amorphous Mo93Al7 oxynitride with 83% N was studied in ML-r2SCAN with HSE06's shift (remark: a learned potential made the glass; this method failed a lab check), where its predicted E$_{g}$ (Tauc) equals 2.66 eV. non-crystalline Ta$_{2}$O$_{5}$–HfO$_{2}$–ZrO$_{2}$–La$_{2}$O$_{3}$ (52.8 mol% Ta$_{2}$O$_{5}$, 25.2 mol% HfO$_{2}$, 17.3 mol% ZrO$_{2}$, 4.7 mol% La$_{2}$O$_{3}$) was studied in ML-r2SCAN with HSE06's shift (remark: a learned potential made the glass; this method failed a lab check), where its predicted E$_{g}$ (Tauc) equals 4.76 eV. non-crystalline SiO$_{2}$–MgO–B$_{2}$O$_{3}$ (51 mol% SiO$_{2}$, 46.9 mol% MgO, 2 mol% B$_{2}$O$_{3}$) was studied in ML-r2SCAN with HSE06's shift (remark: a learned potential made the glass; this method failed a lab check), where its predicted E$_{g}$ (Tauc) equals 5.96 eV. non-crystalline Ge$_{56}$Sb$_{44}$ (at.%) was studied in ML-r2SCAN with HSE06's shift (remark: a learned potential made the glass; this method failed a lab check), where its predicted E$_{g}$ (Tauc) equals 0.27 eV. non-crystalline HfO$_{2}$–ZrO$_{2}$–TiO$_{2}$–Nb$_{2}$O$_{5}$ (66 mol% HfO$_{2}$, 17.8 mol% ZrO$_{2}$, 11.5 mol% TiO$_{2}$, 4.7 mol% Nb$_{2}$O$_{5}$) was studied in ML-r2SCAN with HSE06's shift (remark: a learned potential made the glass; this method failed a lab check), where its predicted E$_{g}$ (Tauc) equals 4.34 eV. non-crystalline Zr$_{0.64}$B$_{0.36}$O$_{0.95}$N$_{0.58}$ was studied in ML-r2SCAN with HSE06's shift (remark: a learned potential made the glass; this method failed a lab check), where its predicted E$_{g}$ (Tauc) equals 3.51 eV. Within ML-r2SCAN with HSE06's shift, non-crystalline SiO$_{2}$–K$_{2}$O–Al$_{2}$O$_{3}$–La$_{2}$O$_{3}$ (80.2 mol% SiO$_{2}$, 9.6 mol% K$_{2}$O, 7.2 mol% Al$_{2}$O$_{3}$, 3 mol% La$_{2}$O$_{3}$) (remark: a learned potential made the glass; this method failed a lab check) is found to have a predicted E$_{g}$ (Tauc) of 6.61 eV. non-crystalline Al$_{0.64}$Hf$_{0.36}$O$_{1.22}$N$_{0.31}$ was studied in ML-r2SCAN with HSE06's shift (remark: a learned potential made the glass; this method failed a lab check), where its predicted E$_{g}$ (Tauc) equals 4.47 eV. non-crystalline B$_{2}$O$_{3}$–SiO$_{2}$–Y$_{2}$O$_{3}$ (34.3 mol% B$_{2}$O$_{3}$, 60.1 mol% SiO$_{2}$, 5.6 mol% Y$_{2}$O$_{3}$) was studied in ML-r2SCAN with HSE06's shift (remark: a learned potential made the glass; this method failed a lab check), where its predicted E$_{g}$ (Tauc) equals 7.11 eV. non-crystalline La$_{0.9}$Hf$_{0.1}$O$_{0.55}$N$_{0.67}$ was studied in ML-r2SCAN with HSE06's shift (remark: a learned potential made the glass; this method failed a lab check), where its predicted E$_{g}$ (Tauc) equals 2.64 eV. Within ML-r2SCAN with HSE06's shift, non-crystalline Si$_{15}$Sb$_{6}$S$_{79}$ (at.%) (remark: a learned potential made the glass; this method failed a lab check) is found to have a predicted E$_{g}$ (Tauc) of 2.23 eV. non-crystalline B$_{2}$O$_{3}$–Nb$_{2}$O$_{5}$–Y$_{2}$O$_{3}$ (62 mol% B$_{2}$O$_{3}$, 22 mol% Nb$_{2}$O$_{5}$, 16 mol% Y$_{2}$O$_{3}$) was studied in ML-r2SCAN with HSE06's shift (remark: a learned potential made the glass; this method failed a lab check), where its predicted E$_{g}$ (Tauc) equals 4.61 eV. Within ML-r2SCAN with HSE06's shift, non-crystalline SiO$_{2}$–HfO$_{2}$–BaO (56 mol% SiO$_{2}$, 25 mol% HfO$_{2}$, 19 mol% BaO) (remark: a learned potential made the glass; this method failed a lab check) is found to have a predicted E$_{g}$ (Tauc) of 6.21 eV. Within ML-r2SCAN with HSE06's shift, amorphous Si19S10Se71 (remark: a learned potential made the glass; this method failed a lab check) is found to have a predicted E$_{g}$ (Tauc) of 1.84 eV. non-crystalline Ge$_{21}$Sb$_{24}$Te$_{26}$Se$_{29}$ (at.%) was studied in ML-r2SCAN with HSE06's shift (remark: a learned potential made the glass; this method failed a lab check), where its predicted E$_{g}$ (Tauc) equals 0.76 eV. Within ML-r2SCAN with HSE06's shift, amorphous Ge41Ga22Se18Te19 (remark: a learned potential made the glass; this method failed a lab check) is found to have a predicted E$_{g}$ (Tauc) of 0.71 eV. Within ML-r2SCAN with HSE06's shift, amorphous Zr71Hf19Si10 oxide (remark: a learned potential made the glass; this method failed a lab check) is found to have a predicted E$_{g}$ (Tauc) of 5.20 eV. Within ML-r2SCAN with HSE06's shift, non-crystalline Sb$_{51}$Te$_{34}$Se$_{15}$ (at.%) (remark: a learned potential made the glass; this method failed a lab check) is found to have a predicted E$_{g}$ (Tauc) of 0.55 eV. amorphous Si95B5 oxynitride with 83% N was studied in ML-r2SCAN with HSE06's shift (remark: a learned potential made the glass; this method failed a lab check), where its predicted E$_{g}$ (Tauc) equals 4.63 eV. non-crystalline Hf$_{0.67}$La$_{0.33}$O$_{1.1}$N$_{0.49}$ was studied in ML-r2SCAN with HSE06's shift (remark: a learned potential made the glass; this method failed a lab check), where its predicted E$_{g}$ (Tauc) equals 3.55 eV. Within ML-r2SCAN with HSE06's shift, amorphous Si63Li19Al18 oxide (remark: a learned potential made the glass; this method failed a lab check) is found to have a predicted E$_{g}$ (Tauc) of 6.85 eV. Within ML-r2SCAN with HSE06's shift, non-crystalline SiO$_{2}$–Y$_{2}$O$_{3}$–GeO$_{2}$ (73.8 mol% SiO$_{2}$, 19 mol% Y$_{2}$O$_{3}$, 7.1 mol% GeO$_{2}$) (remark: a learned potential made the glass; this method failed a lab check) is found to have a predicted E$_{g}$ (Tauc) of 6.26 eV. non-crystalline ZnO–Lu$_{2}$O$_{3}$–B$_{2}$O$_{3}$–TiO$_{2}$ (44 mol% ZnO, 19.3 mol% Lu$_{2}$O$_{3}$, 14 mol% B$_{2}$O$_{3}$, 22.7 mol% TiO$_{2}$) was studied in ML-r2SCAN with HSE06's shift (remark: a learned potential made the glass; this method failed a lab check), where its predicted E$_{g}$ (Tauc) equals 4.28 eV. non-crystalline Ag$_{5}$Ge$_{25}$Si$_{9}$Se$_{61}$ (at.%) was studied in ML-r2SCAN with HSE06's shift (remark: a learned potential made the glass; this method failed a lab check), where its predicted E$_{g}$ (Tauc) equals 1.36 eV. Within ML-r2SCAN with HSE06's shift, non-crystalline Y$_{2}$O$_{3}$–Sc$_{2}$O$_{3}$–HfO$_{2}$–Bi$_{2}$O$_{3}$ (42 mol% Y$_{2}$O$_{3}$, 26.8 mol% Sc$_{2}$O$_{3}$, 21.4 mol% HfO$_{2}$, 9.8 mol% Bi$_{2}$O$_{3}$) (remark: a learned potential made the glass; this method failed a lab check) is found to have a predicted E$_{g}$ (Tauc) of 4.24 eV. amorphous Ge21Sb4S54P21 was studied in ML-r2SCAN with HSE06's shift (remark: a learned potential made the glass; this method failed a lab check), where its predicted E$_{g}$ (Tauc) equals 2.05 eV. non-crystalline HfO$_{2}$–MgO–GeO$_{2}$ (59 mol% HfO$_{2}$, 22 mol% MgO, 19 mol% GeO$_{2}$) was studied in ML-r2SCAN with HSE06's shift (remark: a learned potential made the glass; this method failed a lab check), where its predicted E$_{g}$ (Tauc) equals 5.33 eV. Within ML-r2SCAN with HSE06's shift, amorphous Si57Zr31Y12 oxynitride with 61% N (remark: a learned potential made the glass; this method failed a lab check) is found to have a predicted E$_{g}$ (Tauc) of 3.56 eV. non-crystalline SrO–SiO$_{2}$–Li$_{2}$O–La$_{2}$O$_{3}$ (56 mol% SrO, 29.7 mol% SiO$_{2}$, 10.3 mol% Li$_{2}$O, 4 mol% La$_{2}$O$_{3}$) was studied in ML-r2SCAN with HSE06's shift (remark: a learned potential made the glass; this method failed a lab check), where its predicted E$_{g}$ (Tauc) equals 5.28 eV. amorphous Ge37As27Si36 was studied in ML-r2SCAN with HSE06's shift (remark: a learned potential made the glass; this method failed a lab check), where its predicted E$_{g}$ (Tauc) equals 0.89 eV. amorphous Y46Si27Nb23Ti4 oxide was studied in ML-r2SCAN with HSE06's shift (remark: a learned potential made the glass; this method failed a lab check), where its predicted E$_{g}$ (Tauc) equals 4.59 eV. non-crystalline WO$_{3}$–Y$_{2}$O$_{3}$–CaO (62.2 mol% WO$_{3}$, 22 mol% Y$_{2}$O$_{3}$, 15.9 mol% CaO) was studied in ML-r2SCAN with HSE06's shift (remark: a learned potential made the glass; this method failed a lab check), where its predicted E$_{g}$ (Tauc) equals 4.43 eV.